Machine-learning estimates, not calculations

| compound | method | remark | result |
|---|---|---|---|
| Cu(100) on Zr(0001) | ML-r2SCAN+rVV10 | - | work of separation (WoS) 3.69 J m-2 |
| CuAu(001) on rhombohedral CuAlO$_2$(01$\bar{1}$2) | ML-r2SCAN+rVV10 | this method failed a lab check: work of separation | work of separation (WoS) 1.44 J m-2 |
| CdCN$_2$(11$\bar{2}$0) on CaPdF$_6$(01$\bar{1}$2) | ML-r2SCAN+rVV10 | - | work of separation (WoS) 0.85 J m-2 |
| ThTe(110) on YP(100) | ML-r2SCAN+rVV10 | - | work of separation (WoS) 1.13 J m-2 |
| Ta$_6$S(001) on Fe(111) | ML-r2SCAN+rVV10 | - | work of separation (WoS) 4.84 J m-2 |
| P63/mmc Zr(0001) on Pm-3m KTaO3(110) | ML-r2SCAN+rVV10 | this method failed a lab check: work of separation | work of separation (WoS) 2.4 J m-2 |
| Al(111) on BaAgP(0001) | ML-r2SCAN+rVV10 | this method failed a lab check: work of separation | work of separation (WoS) 0.63 J m-2 |
| SrCaSn(001) on WSe$_2$(0001) | ML-r2SCAN+rVV10 | - | work of separation (WoS) 0.57 J m-2 |
| Fm-3m Pt(111) on I-42d AgAlS2(103) | ML-r2SCAN+rVV10 | this method failed a lab check: work of separation | work of separation (WoS) 2.15 J m-2 |
| MoSi$_2$(101) on ErMg(111) | ML-r2SCAN+rVV10 | - | work of separation (WoS) 3.21 J m-2 |
| InGaO$_3$(0001) on ScAl$_3$N$_4$(010) [wurtzite (11-20)] | ML-r2SCAN+rVV10 | - | work of separation (WoS) 2.95 J m-2 |
| Sm$_2$O$_2$Se(01$\bar{1}$1) on AgLaOS(001) | ML-r2SCAN+rVV10 | - | work of separation (WoS) 0.84 J m-2 |
| Rh(001) on NbSi2(11−21) (C40 structure) | ML-r2SCAN+rVV10 | this method has passed no lab check, and failed one on pairs that react | interfacial cleavage energy 5.11 J m-2 |
| Im-3m V(100) on Fddd TiSi2(010) | ML-r2SCAN+rVV10 | - | work of separation (WoS) 3.92 J m-2 |
| Co$_2$MnSi(110) on Al(100) | ML-r2SCAN+rVV10 | - | work of separation (WoS) 3.44 J m-2 |
| W$_2$B(101) (CuAl2 structure)/TiN(001) interface | ML-r2SCAN+rVV10 | this method has passed no lab check, and failed one on pairs that react | interfacial cleavage energy 2.73 J m-2 |